Estimated by a model fitted to DFT

R-3m KLaO2(0001) on top of Pmc2_1 AlGaN2(110) [wurtzite (10-10)] by estimated r2SCAN+rVV10 → work per unit area to separate the interface into two free surfaces 0.5 J/m2
P-3m1 tantalum hemicarbide (10-10) on top of I-42m Cu2CdSiTe4(001) by estimated r2SCAN+rVV10 (remark: this method failed a lab check: work of separation) → work per unit area to separate the interface into two free surfaces 2.9 J/m2
Fm-3m calcium selenide (100) on top of F-43m gallium antimonide (100) by estimated r2SCAN+rVV10 → work per unit area to separate the interface into two free surfaces 0.7 J/m2
P6_3/mmc hafnium(0001) on top of Fm-3m Co2MnSn(111) by estimated r2SCAN+rVV10 → work per unit area to separate the interface into two free surfaces 4.8 J/m2
I4/mcm Hf2Ge(101) on top of P6/mmm NdGa2(10-12) by estimated r2SCAN+rVV10 → work per unit area to separate the interface into two free surfaces 2.6 J/m2
silver(111) on top of zinc aluminate (001) by estimated r2SCAN+rVV10 (remark: this method failed a lab check: a work of adhesion's change between two substrates) → reversible work per unit area to separate the interface into two free surfaces 0.7 J/m2
Fm-3m iridium(110) on top of P3_121 gallium phosphate (10-12) by estimated r2SCAN+rVV10 (remark: this method failed a lab check: work of separation) → work per unit area to separate the interface into two free surfaces 1.9 J/m2
P63/mmc Zr(10-11) on Pm-3m ZrIr3(111) by estimated r2SCAN+rVV10 → work per unit area to separate the interface into two free surfaces 4.9 J/m2
Fm-3m PaAs(100) on top of Fm-3m lanthanum monotelluride (100) by estimated r2SCAN+rVV10 → work per unit area to separate the interface into two free surfaces 1 J/m2
Pm-3m HoMg(110) on Fm-3m NbN(100) by estimated r2SCAN+rVV10 → work per unit area to separate the interface into two free surfaces 2.6 J/m2
Fm-3m dirhodium phosphide (100) on top of Fm-3m strontium selenide (100) by estimated r2SCAN+rVV10 (remark: this method failed a lab check: work of separation) → work per unit area to separate the interface into two free surfaces 1.7 J/m2
Pm-3m TiRu(100) on P63/mmc SrCuAs(10-10) by estimated r2SCAN+rVV10 (remark: this method failed a lab check: work of separation) → work per unit area to separate the interface into two free surfaces 2 J/m2
R-3c gallium fluoride (0001) on top of Pnma SrCaGe(001) by estimated r2SCAN+rVV10 → work per unit area to separate the interface into two free surfaces 2.7 J/m2
P2_1/c molybdenum dioxide (100) on top of I-42d CuBSe2(110) by estimated r2SCAN+rVV10 (remark: this method failed a lab check: work of separation) → work per unit area to separate the interface into two free surfaces 1 J/m2
P6/mmm hafnium diboride (10-11) on top of P6/mmm yttrium disilicide (10-11) by estimated r2SCAN+rVV10 → work per unit area to separate the interface into two free surfaces 2.3 J/m2
P4/mmm titanium aluminide (101) on top of Cmcm CaAg(001) by estimated r2SCAN+rVV10 → work per unit area to separate the interface into two free surfaces 1.9 J/m2